{"formula": "La4Mn3Al2In11", "sg": "P-4, No. 81", "xc": "ML-DFT-r2SCAN", "α_V/3 at 300 K [×10⁻⁶ K⁻¹]": 16.0}
{"formula": "UFeZr2", "sg": "Cmcm, No. 63", "xc": "ML-r2SCAN, quasi-harmonic to first order", "average linear CTE at 300 K (r2SCAN) [×10⁻⁶ K⁻¹]": 8.3}
{"formula": "Sr4Rh2HfO9", "sg": "I-42d, No. 122", "xc": "ML-r2SCAN, quasi-harmonic to first order", "average linear CTE at 300 K (r2SCAN) [×10⁻⁶ K⁻¹]": 9.8}
{"formula": "Zn3Ga2Al2", "sg": "P-1, No. 2", "xc": "ML-DFT-r2SCAN", "α_V/3 at 300 K [×10⁻⁶ K⁻¹]": 22.4}